Surrogate-model predictions

C2/m Ga4GeO8(201) on Fd-3m Ge(100) | ML-estimated r²SCAN+rVV10 | W_sep 1.24 J/m2